Predictions of a model fitted to DFT for materials that may not exist.

ML-r2SCAN+rVV10 run on a-Si₀.₆₇₇N₀.₃₂₃:H (35 at.% H, density 2.060 g/cm³) (remark: a learned potential made the glass) finished: energy of formation = -0.31 eV/atom